Estimated by a model fitted to DFT

crystal  method  remark  result
P4/mmm FePd(001) on I4/mmm In(110)  surrogate r2SCAN+rVV10  -  work per unit area to separate the interface into two free surfaces 2.7 J m⁻²
hexagonal HfB2(10-11) on top of 413 MAX phase AlTi4N3(0001)  surrogate r2SCAN+rVV10  -  work per unit area to separate the interface into two free surfaces 4.4 J m⁻²
P-31c Ti6O(0001) on Pnma GeSe(100)  surrogate r2SCAN+rVV10  this method failed a lab check: work of separation  work per unit area to separate the interface into two free surfaces 3 J m⁻²
C11b TaNi2(001) on top of body-centered cubic W(100)  surrogate r2SCAN+rVV10  -  work per unit area to separate the interface into two free surfaces 6.1 J m⁻²
body-centered cubic Ta(110) on top of cubic ZrOS(110)  surrogate r2SCAN+rVV10  this method failed a lab check: work of separation  work per unit area to separate the interface into two free surfaces 2.6 J m⁻²
TaSi2(10−11) with an Al(001) overlayer  surrogate r2SCAN+rVV10  this method has passed no lab check, and failed one on pairs that react  reversible work per unit area to separate the interface into two free surfaces 2.6 J m⁻²
hexagonal La(0001) on top of wurtzite-stannite Cu2CdSiS4(010)  surrogate r2SCAN+rVV10  this method failed a lab check: work of separation  work per unit area to separate the interface into two free surfaces 1.4 J m⁻²
body-centered cubic Na(100) on top of tetragonal CrO2(100)  surrogate r2SCAN+rVV10  -  work per unit area to separate the interface into two free surfaces 2.1 J m⁻²
hexagonal Ti(10-10) on top of Fe2P-type Pd2Si(11-21)  surrogate r2SCAN+rVV10  -  work per unit area to separate the interface into two free surfaces 4.2 J m⁻²
hexagonal Cd(10-11) on top of cubic Fe(110)  surrogate r2SCAN+rVV10  -  work per unit area to separate the interface into two free surfaces 2.7 J m⁻²
rhombohedral Ti5Al2C3(0001) on top of hexagonal MoP(10-11)  surrogate r2SCAN+rVV10  -  work per unit area to separate the interface into two free surfaces 4.5 J m⁻²
body-centered cubic V(100) on top of tetragonal Dy2O2Te(101)  surrogate r2SCAN+rVV10  this method failed a lab check: work of separation  work per unit area to separate the interface into two free surfaces 2 J m⁻²
C2/m TaTe2(20-1) on R-3c NdAlO3(0001)  surrogate r2SCAN+rVV10  this method failed a lab check: work of separation  work per unit area to separate the interface into two free surfaces 0.4 J m⁻²
Pm-3m TbHg(110) on Pnma Co2Si(100)  surrogate r2SCAN+rVV10  -  work per unit area to separate the interface into two free surfaces 3.5 J m⁻²
C49 HfGe2(010) on top of fcc Cu(111)  surrogate r2SCAN+rVV10  -  work per unit area to separate the interface into two free surfaces 2.9 J m⁻²
cubic LuMg(110) on top of cubic CoSi2(111)  surrogate r2SCAN+rVV10  -  work per unit area to separate the interface into two free surfaces 3.2 J m⁻²